Rough figures, taken from calculations and perturbed at random

According to approximate r2SCAN, interstitial arsenic diffusion in GaP [F-43m] (zinc-blende, charge +1) has an energy barrier for diffusion (excluding formation) (in all three dimensions) of 0.99 eV.

At the approximate r2SCAN level, Zn interstitial with charge 0 in ZrO2 [P21/c] (monoclinic) shows a migration energy (at least along [0 1 0]) of 3.04 eV.

According to approximate HSE06, Pt migration by the interstitial mechanism in Ga2O3 [C2/m] (β-phase, charge +2) has a migration barrier (along [0 1 0]) of 1.1 eV.

At the approximate r2SCAN level, Si migration by the interstitial mechanism in BN [F-43m] (zinc-blende, charge +2) shows a migration enthalpy (in all three dimensions) of 4.01 eV.

According to approximate r2SCAN, the -2 state of Si(Al) diffusing via V(Al) in wurtzite AlN has a hopping barrier for long-range diffusion (within the (0 0 1) plane) of 3.23 eV.

At the approximate r2SCAN level, the In interstitial, q = +3 in rock-salt MgO (remark: In r2SCAN a form with the displaced host atom further from the guest, or the host further rearranged, lies up to 0.9 eV below the lowest compact form) shows an activation energy for migration (in all three dimensions) of 1.78 eV.

At the approximate HSE level, interstitial vanadium diffusion in tetragonal strontium titanium trioxide (q = +5) shows a three-dimensional migration energy of 2.48 eV.

According to approximate r2SCAN, Ag in interstitial configuration with charge +2 in Al2O3 (corundum, unpaired electrons: 1) has a hopping barrier for long-range diffusion (in all three dimensions) of 2.2 eV.

At the approximate HSE06 level, Cl_int, q = -1 in litharge-type SnO shows a diffusion barrier (within the (0 0 1) plane) of 0.08 eV.

According to approximate HSE06, diffusing Zr interstitials in charge state +1 in Si (diamond-cubic, unpaired electrons: 3) (remark: If the spin changes on the way, to 1 unpaired electrons, the barrier in r2SCAN could be as low as 2.15 eV; If the spin changes on the way, to 1 unpaired electrons, the barrier in HSE06 could be as low as 2.20 eV) has an energy barrier for diffusion (excluding formation) (in all three dimensions) of 2.74 eV.

According to approximate r2SCAN, the interstitial Cu atom in charge state +1 in La2O3 [P-3m1] (hexagonal) has a diffusion barrier (within the (0 0 1) plane) of 0.22 eV.

At the approximate r2SCAN level, the +1 state of the interstitial Cu atom in HfSiO4 (zircon-type) shows a kinetic barrier to long-range diffusion (along [0 0 1]) of 0.34 eV.

At the approximate r2SCAN level, diffusing Cr interstitials in charge state +3 in HfO2 [P21/c] (monoclinic, unpaired electrons: 3) shows a rate-limiting migration barrier (along [1 0 1]) of 2.57 eV.

At the approximate r2SCAN level, Br in interstitial configuration, q = +1 in HfZrO4 [Pc] (ordered ferroelectric) shows a hopping barrier for long-range diffusion (along [0 0 1]) of 0.57 eV.

At the approximate HSE06 level, B migration by the vacancy mechanism in AlAs [F-43m] (zinc-blende, on Al's site, paired with a vacancy of Al, charge -3) (remark: The lowest form's or the saddle's largest moves, in the smaller cell and then in HSE06, add up to over 0.8 Å, so HSE06's value is less sure) shows a migration barrier (in all three dimensions) of 2.78 eV.

According to approximate r2SCAN, interstitial C in fcc Ir has an activation energy for migration (in all three dimensions) of 1.66 eV.

At the approximate HSE06 level, mobile interstitial Mg carrying total charge +2 in GaN (wurtzite) shows a migration barrier (in all three dimensions) of 1.67 eV.

At the approximate r2SCAN level, Hf on interstitial sites with charge +4 in SiO2 [P3221] (α-quartz) (remark: r2SCAN's barrier changed by +0.37 eV from the smaller supercell to the larger, so it may not be converged in the cell's size) shows a kinetic barrier to long-range diffusion (along [0 0 1]) of 1.05 eV.

At the approximate r2SCAN level, W_int [0] in MoS2 (bulk 2H, unpaired electrons: 2) (remark: r2SCAN's barrier changed by +0.12 eV from the smaller supercell to the larger, so it may not be converged in the cell's size; In r2SCAN a form with the displaced host atom further from the guest, or the host further rearranged, lies up to 0.1 eV below the lowest compact form) shows a rate-limiting migration barrier (within the (0 0 1) plane) of 0.94 eV.

At the approximate HSE06 level, La(i) with charge +3 in rutile GeO2 (remark: r2SCAN's barrier changed by -0.31 eV from the smaller supercell to the larger, so it may not be converged in the cell's size; In r2SCAN a form with the displaced host atom further from the guest, or the host further rearranged, lies up to 0.1 eV below the lowest compact form) shows a migration barrier (in all three dimensions) of 2.31 eV.

At the approximate HSE06 level, Hf in interstitial configuration with charge +4 in rhombohedral YOF (remark: r2SCAN's barrier changed by +0.34 eV from the smaller supercell to the larger, so it may not be converged in the cell's size; In r2SCAN the search met a form with two or more host atoms on other elements' sites, 3.1 eV under the path's top; The lowest form's or the saddle's largest moves, in the smaller cell and then in HSE06, add up to over 0.8 Å, so HSE06's value is less sure) shows a rate-limiting migration barrier (within the (0 0 1) plane) of 3.98 eV.

According to approximate r2SCAN, substitutional Ge on the Ru sublattice diffusing with a Ru vacancy in Ru [P63/mmc] (hcp) has a migration barrier (in all three dimensions) of 2.22 eV.

At the approximate HSE06 level, interstitial Br atoms, q = -1 in In2O3 (bixbyite) (remark: In r2SCAN a form with the displaced host atom further from the guest, or the host further rearranged, lies up to 0.3 eV below the lowest compact form) shows an energy barrier for diffusion (excluding formation) (in all three dimensions) of 2.04 eV.

According to approximate r2SCAN, the Sn interstitial carrying total charge 0 in GaAs [F-43m] (zinc-blende) (remark: The lowest form's or the saddle's largest moves, in the smaller cell and then in HSE06, add up to over 0.8 Å, so HSE06's value is less sure) has a migration energy (in all three dimensions) of 0.79 eV.